compound & space group & case & functional & result \\
\hline
Mo(110) on CaTiO3(001) (orthorhombic perovskite structure) & - & - & ML-r²SCAN+rVV10 with HSE06 band edges & electron barrier 0.04 eV \\
Ca5Zn3SnS10 & P3m1 & (10-11) surface & ML-r2SCAN & ionization energy 5.13 eV \\